All results below come from a machine-learned surrogate that estimates what the named method would give; none is a calculation or measurement. Some random noise has been added.

Within ML-predicted HSE06, the pairwise binding energy for 4H-SiC with the Ni interstitial sitting right next to interstitial Zr (remark: all defects neutral) comes to about 1.5 eV.
The ML-predicted r2SCAN value of the dopant segregation energy for an extra Hf atom between lattice sites at the amorphous Sc0.9Al0.1O1.5/Si(001) interface (remark: an idealized interface; a learned potential made the glass) is -4.2 eV.
Modelling Sn(100) in contact with VN(001) (rock salt structure) across an interface containing a sheet density of 6.6e14 C atoms per cm² (remark: this method has passed no lab check, and failed one on pairs that react) with ML-predicted r2SCAN+rVV10, one finds that the impurity-modified work of separation is 1.2 J/m².
In the case of the nearest-neighbour configuration of Co at a site normally held by Ge and the Zn interstitial in SiGe (F-43m), the pairing energy (isolated neutral defects minus neutral pair, positive if bound) from ML-predicted HSE06 is 2.66 eV.
For substitutional S on the Si site at the boundary between Si(110) and a film of Cr3Si (remark: an idealized interface), the ML-predicted r2SCAN best-site segregation energy (interface minus semiconductor interior) is -2.39 eV.
The short answer is that the ML-predicted r2SCAN segregation energy (minimum dopant energy over interface sites minus its energy within the semiconductor) for the Ba/Si(001) heterointerface hosting Ga on a host lattice site (remark: an idealized interface) is about -1.0 eV.
For Pb(111) on Si-ended RuSi(111) (caesium chloride structure) with Mg at a coverage of 1 ML where the two meet (remark: not checked against measurements), ML-predicted r2SCAN gives the relaxed work of adhesion as 1.23 J/m2.
Q: What is the ML-predicted r2SCAN work of separation after relaxation for the In(101)/C-ended WC(0001) (tungsten carbide structure) interface after the addition of 1.14 ML of B (remark: not checked against measurements)? A: about 0.86 J/m².
